Surrogate-model predictions

Q: What does ML-estimated HSE06 give for the Sn-on-Zn substitution directly beside Nb at a site normally held by In in InGaZnO4 [P2/m] (an ordered alloy)?
A: The binding energy at E_F = the valence band's top is -0.96 eV.